* CaLaRhMn (Amm2): ML-r2SCAN meta-GGA cohesive energy 4.07 eV/atom
* BiNiSe4 (P21/c): ML-r2SCAN meta-GGA cohesive energy 3.11 eV/atom
* Rb₄LiSi₃O₈ (R3̄m, no. 166): ML-r2SCAN meta-GGA cohesive energy 5.10 eV/atom
* Ca₂Hf₆Zn₃Cd₆Fe₆W₆ (P6̄m2, no. 187): ML-r2SCAN meta-GGA cohesive energy 4.52 eV/atom
* HfZn₂ (P6/mmm, no. 191): ML-r2SCAN+rVV10 cohesive energy 3.57 eV/atom
* Ba₄SrZr₅O₁₅ (R3̄m, no. 166): ML-r2SCAN meta-GGA cohesive energy 6.85 eV/atom
* Ag3Hg(VO4)Te (P213): ML-r2SCAN meta-GGA cohesive energy 3.74 eV/atom
* Y₆Sc₂Al (P4₂/mnm, no. 136): ML-r2SCAN meta-GGA cohesive energy 4.06 eV/atom
* Zr₁₃Se₁₆S₈ (R3̄m, no. 166): ML-r2SCAN meta-GGA cohesive energy 5.40 eV/atom
* Rb4ZnO3 (P21/c): ML-r2SCAN meta-GGA cohesive energy 2.94 eV/atom
* Y₁₄Tl₃Ir₁₄RhF₇ (P1, no. 1): ML-r2SCAN meta-GGA cohesive energy 6.12 eV/atom
* RbLiTe (P4/nmm, no. 129): ML-r2SCAN meta-GGA cohesive energy 2.77 eV/atom
* NiPd₃O₄ (P4₂/m, no. 84): ML-r2SCAN meta-GGA cohesive energy 4.32 eV/atom
* Ba₁₀TeP₄Se₃ (P1̄, no. 2): ML-r2SCAN+rVV10 cohesive energy 4.32 eV/atom
* Ra₂BaOsO₆ (Fm3̄m, no. 225): ML-r2SCAN meta-GGA cohesive energy 5.34 eV/atom
* Zr₆TaN₈ (Fm3̄m, no. 225): ML-r2SCAN meta-GGA cohesive energy 7.20 eV/atom
* La3InGe (Fmm2): ML-r2SCAN meta-GGA cohesive energy 4.30 eV/atom
* C₉H₁₈ClTaO₂ (P2₁, no. 4): ML-r2SCAN+rVV10 cohesive energy 4.48 eV/atom
* Cu7In8SnS16 (P-6m2): ML-r2SCAN meta-GGA cohesive energy 3.60 eV/atom
* CaF₆Sb₄ (P6̄m2, no. 187): ML-r2SCAN meta-GGA cohesive energy 3.73 eV/atom
* Te₄CuGa (P2/m, no. 10): ML-r2SCAN+rVV10 cohesive energy 2.98 eV/atom
* ThRu₂Si₂ (I4/mmm, no. 139): ML-r2SCAN meta-GGA cohesive energy 6.60 eV/atom
* Ru₄ZnP₂ (I4/mmm, no. 139): ML-r2SCAN meta-GGA cohesive energy 5.03 eV/atom
* C7H9Cl3GaN (P-1): ML-r2SCAN+rVV10 cohesive energy 4.49 eV/atom
* Mg₂PdCu (F4̄3m, no. 216): ML-r2SCAN meta-GGA cohesive energy 3.20 eV/atom
* Ag₄Ga₃AlGe₄ (P4̄m2, no. 115): ML-r2SCAN meta-GGA cohesive energy 3.14 eV/atom
* Sn₄BiTeAs₆ (C2, no. 5): ML-r2SCAN+rVV10 cohesive energy 3.12 eV/atom
* Ti₂WRe (Fm3̄m, no. 225): ML-r2SCAN meta-GGA cohesive energy 6.40 eV/atom
* LaCdIn₂ (P4/mmm, no. 123): ML-r2SCAN meta-GGA cohesive energy 2.95 eV/atom
* Na2S3 (Pnma): ML-r2SCAN+rVV10 cohesive energy 3.11 eV/atom
* LuF3 (Pm-3m): ML-r2SCAN meta-GGA cohesive energy 5.99 eV/atom
* Ca4InSi (P21/m): ML-r2SCAN meta-GGA cohesive energy 3.02 eV/atom